Machine-learning estimates, not calculations

{"compound": "HfO2", "system": "N_O-V_O pair in charge state -1, polar orthorhombic", "method": "ML-estimated r2SCAN", "migration energy [eV]": 2.73}
{"compound": "ZrO2", "system": "vacancy-assisted Si on O sites (with V_O) carrying total charge 0, tetragonal", "method": "ML-estimated r2SCAN", "migration barrier [eV]": 2.35}
{"compound": "Si-I", "system": "first-neighbour pair formed by the Cu interstitial and an interstitial Mn atom", "method": "surrogate HSE06", "E_B (neutral) [eV]": 0.87}
{"compound": "germanium", "system": "P occupying one Ge site as a nearest neighbour of substitutional Te on the Ge site", "method": "ML-predicted HSE06", "Fermi-level-dependent binding energy at the valence band's top [eV]": -1.01}
{"compound": "α-Al2O3", "system": "Be_Al-Ca_Al pair", "method": "surrogate HSE06", "remark": "shallow levels aren't counted", "ε(0/-1) − E_V [eV]": 1.47}
{"compound": "wurtzite AlN", "system": "Ni_Al-Cl_i pair", "method": "ML-predicted HSE06", "remark": "shallow levels aren't counted", "-1/-2 transition level relative to the CBM (downward) [eV]": 1.61}
{"compound": "cubic diamond (C)", "system": "W at a site normally held by C directly beside S substituting for C", "method": "surrogate HSE06", "binding energy with pair and constituents neutral [eV]": 2.73}
{"compound": "3C-carborundum", "system": "vanadium interstitial defect neighboring a Cl-on-C substitution", "method": "ML-predicted hybrid DFT (HSE06)", "E_b (Cl_C^3+ + vanadium_i^2+ → (Cl_C–vanadium_i)^5+, positive = bound) [eV]": -2.31}